Machine-learning estimates, not calculations

* alpha-quartz SiO2 (space group P3221), Nb on Si's site next to Sr on Si's site: ML-estimated hybrid DFT (HSE06) binding energy (positive if they attract) (between neutral defects) 3.96 eV
* argutite (GeO<sub>2</sub>), Ta<sub>Ge</sub>-Mg<sub>Ge</sub> complex: surrogate hybrid DFT (HSE06) binding energy (positive if they attract) (Mg_Ge(0) + Ta_Ge(+1) → Mg_Ge–Ta_Ge(+1)) 0.47 eV
* beta-SiC, P<sub>Si</sub>-Ag<sub>C</sub> complex: ML-estimated hybrid DFT (HSE06) (remark: shallow levels aren't counted) transition level above valence band (-1/-2) 1.72 eV
* Si, vanadium interstitial paired with a substitutional Ti dopant: ML-predicted hybrid DFT (HSE06) binding energy (positive if they attract) (Ti_Si(0) + vanadium_i(+2) → Ti_Si–vanadium_i(+2)) 0.43 eV